Estimated by a model fitted to DFT

At the surrogate r2SCAN+rVV10 level, the Ni3P(110)/Cs2SnCl6(111) interface (remark: this method failed a lab check: work of separation) shows a work of separation of 0.5 J/m². According to surrogate r2SCAN+rVV10, AgMg(110) on top of HfC(110) (remark: this method has passed no lab check, and failed one on pairs that react) has a work of separation of 2.77 J/m². According to surrogate r2SCAN+rVV10, the TaB(010)/NiB(111) interface has a work of separation of 5.1 J/m². At the surrogate r2SCAN+rVV10 level, the RuAl(100)/ScAlN2(100) [wurtzite (11-20)] interface (remark: this method failed a lab check: work of separation) shows a work of separation of 3.12 J/m². At the surrogate r2SCAN+rVV10 level, the TaB2(0001)/Ru7B3(11-20) interface shows a work of separation of 5.74 J/m². At the surrogate r2SCAN+rVV10 level, the NaErS2(10-11)/YOF(0001) interface shows a work of separation of 0.5 J/m². According to surrogate r2SCAN+rVV10, Fm-3m LaSb(100) on Fm-3m Rb2TeCl6(100) (remark: this method failed a lab check: work of separation) has a work of separation of 0.25 J/m². At the surrogate r2SCAN+rVV10 level, the TiSi(001)/YAg(110) interface shows a work of separation of 2.33 J/m². At the surrogate r2SCAN+rVV10 level, P63mc CdS(11-20) on I4/mcm KInTe2(110) shows a work of separation of 0.41 J/m². At the surrogate r2SCAN+rVV10 level, the Zn(0001)/Nb4O5(201) interface shows a work of separation of 1.32 J/m². According to surrogate r2SCAN+rVV10, Im-3m Fe(110) on P63/mcm Y5Si3(0001) has a work of separation of 3.23 J/m². At the surrogate r2SCAN+rVV10 level, the Mg(0001)/VIr3(110) interface shows a work of separation of 3.69 J/m². At the surrogate r2SCAN+rVV10 level, the Y5Ge3(10-10)/Fe(110) interface shows a work of separation of 3.33 J/m². According to surrogate r2SCAN+rVV10, the TiSi2(001) [Cmcm]/rhombohedral InSe(0001) interface (remark: this method failed a lab check: work of separation) has a work of separation of 0.42 J/m². According to surrogate r2SCAN+rVV10, the CoPt(001)/Ca3PN(100) interface (remark: this method failed a lab check: work of separation) has a work of separation of 2.27 J/m². At the surrogate r2SCAN+rVV10 level, the NdMg2(111)/YbIn(111) interface shows a work of separation of 2 J/m². According to surrogate r2SCAN+rVV10, Im-3m Mo(111) on Fddd TiGe2(010) has a work of separation of 3.97 J/m². According to surrogate r2SCAN+rVV10, the TiSb2(112)/SrIn2O4(001) interface (remark: this method failed a lab check: work of separation) has a work of separation of 1.22 J/m². According to surrogate r2SCAN+rVV10, the Ca2Si(100)/LiNbO2(0001) interface has a work of separation of 1.44 J/m². According to surrogate r2SCAN+rVV10, the ZrSiSe(001)/Ta2N(11-2-1) interface has a work of separation of 1.48 J/m². At the surrogate r2SCAN+rVV10 level, P-3m1 MgI2(0001) on P4/mbm KAlF4(001) shows a work of separation of 0.11 J/m². At the surrogate r2SCAN+rVV10 level, the Mo3Si(100)/V3B4(001) interface shows a work of separation of 5.05 J/m². According to surrogate r2SCAN+rVV10, Cu3Au(111) on top of Si2N2O(010) (remark: this method failed its lab check) has a work of separation of 1.59 J/m². According to surrogate r2SCAN+rVV10, the SrTiO3(110)/Ga2AsP(112) [zincblende (110)] interface has a work of separation of 1.24 J/m². At the surrogate r2SCAN+rVV10 level, the Pd4Se(100)/Os(10-11) interface shows a work of separation of 4.62 J/m². According to surrogate r2SCAN+rVV10, the Rb2O(100)/Li2PdO2(001) interface has a work of separation of 0.36 J/m². At the surrogate r2SCAN+rVV10 level, the Nb5B6(010)/YZn(100) interface shows a work of separation of 3.71 J/m². At the surrogate r2SCAN+rVV10 level, Ni(001) on top of CaTiO3(001) (remark: this method failed a lab check: a work of adhesion's change between two substrates) shows a work of separation of 1.6 J/m². According to surrogate r2SCAN+rVV10, the VIr3(110)/Sr2Ru3O10(100) interface has a work of separation of 3.06 J/m².